Q: What does ML-r²SCAN and HSE06 give for Cd1 Cr2 Se4 [P2/m]?
A: The total IR intensity is 1566 km/mol.

Q: What does ML-r²SCAN+rVV10 and r²SCAN give for As2 Rb2 Sn1 [Ibam]?
A: The total IR intensity is 718 km/mol.

Q: What does ML-r²SCAN+rVV10 and r²SCAN give for KBi2O3F [P21/m]?
A: The total IR intensity is 4585 km/mol.

Q: What does ML-r²SCAN give for Cu1 F6 Pb1 [R-3]?
A: The total IR intensity is 2073 km/mol.

Task: estimate the ML-r²SCAN+U and HSE06 result for Mn1 Nb3 O8 [Cm].
Answer: total IR intensity 18596 km/mol

Q: What does ML-r²SCAN give for Ag1 F6 Sb1 [R-3]?
A: The total IR intensity is 1348 km/mol.

Q: What does ML-r²SCAN+rVV10 and r²SCAN give for Ca3BiP [Pmmn]?
A: The total IR intensity is 2361 km/mol.

Q: What does ML-r²SCAN give for Ba1 O6 Te1 Ti1 [P312]?
A: The total IR intensity is 7614 km/mol.

Task: estimate the ML-r²SCAN+U and HSE06 result for Cu3 O5 Pt2 [P4$_2$/m].
Answer: total IR intensity 3299 km/mol

Q: What does ML-r²SCAN give for RbAlTi2N4 [Pban]?
A: The total IR intensity is 14153 km/mol.

Q: What does ML-r²SCAN+rVV10 and r²SCAN give for MgZn4S5 [R3m]?
A: The total IR intensity is 2954 km/mol.

Task: estimate the ML-r²SCAN and HSE06 result for KSmP2S7 [P21/c].
Answer: total IR intensity 3579 km/mol

Q: What does ML-r²SCAN+U+rVV10 and HSE06 give for O16 S4 Si1 Ti1 [P2$_1$/m]?
A: The total IR intensity is 22984 km/mol.

Task: estimate the ML-r²SCAN+rVV10 and r²SCAN result for Ag1 Bi2 F1 O3 [P2$_1$/m].
Answer: total IR intensity 5204 km/mol

Task: estimate the ML-r²SCAN+U and PBEsol+U result for In2 O4 Sn1 [I4$_1$/amd].
Answer: total IR intensity 5439 km/mol

Q: What does ML-r²SCAN+rVV10 and r²SCAN give for C8H20BRbO4 [P21212]?
A: The total IR intensity is 4409 km/mol.

Q: What does ML-r²SCAN give for Be3 C2 Mg1 [P6$_3$mc]?
A: The total IR intensity is 7175 km/mol.

Task: estimate the ML-r²SCAN and PBEsol+U result for Ag1 Cr4 Ga1 S8 [R32].
Answer: total IR intensity 3833 km/mol

Q: What does ML-r²SCAN give for Ba3 N2 [R-3c]?
A: The total IR intensity is 6345 km/mol.

Q: What does ML-r²SCAN give for As1 H3 N6 O7 Ti6 [Cmmm]?
A: The total IR intensity is 40375 km/mol.

Task: estimate the ML-r²SCAN result for O3 Ra1 Ti1 [P4mm].
Answer: total IR intensity 7884 km/mol

Task: estimate the ML-r²SCAN result for Hf3 O8 Ti1 [P1].
Answer: total IR intensity 14742 km/mol

Q: What does ML-r²SCAN+rVV10 and r²SCAN give for ZnAgBiH$_{22}$C$_8$O$_6$ [C2/c]?
A: The total IR intensity is 6113 km/mol.

Q: What does ML-r²SCAN give for Ag2 Cd1 In2 S5 [Cm]?
A: The total IR intensity is 2616 km/mol.

Q: What does ML-r²SCAN give for Au2 Ge3 La8 S16 Tl6 [Fddd]?
A: The total IR intensity is 9916 km/mol.

Q: What does ML-r²SCAN give for Cs3B6H12Se4I [P63mc]?
A: The total IR intensity is 5656 km/mol.

Q: What does ML-r²SCAN give for CdSiO3 [R-3]?
A: The total IR intensity is 4232 km/mol.

Task: estimate the ML-r²SCAN result for Ba1 Mg1 O6 Si2 [Cmcm].
Answer: total IR intensity 6545 km/mol

Q: What does ML-r²SCAN give for Ga4 Ge2 N8 Pd1 Pt1 [P-1]?
A: The total IR intensity is 13323 km/mol.

Q: What does ML-r²SCAN give for Hf1 Mg2 O8 Sn1 Zn2 [P4$_1$22]?
A: The total IR intensity is 9278 km/mol.

Task: estimate the ML-r²SCAN result for Ba1 Ga2 S6 Si1 [Ama2].
Answer: total IR intensity 3331 km/mol

Q: What does ML-r²SCAN+rVV10 and HSE06 give for Ca2GdH7 [P21/c]?
A: The total IR intensity is 23148 km/mol.